Machine-learning estimates for possibly hypothetical materials:

amorphous Ge26Sb16Se17Te41 | an ML model of a learned potential | volumetric mass density: 5.36 g/cc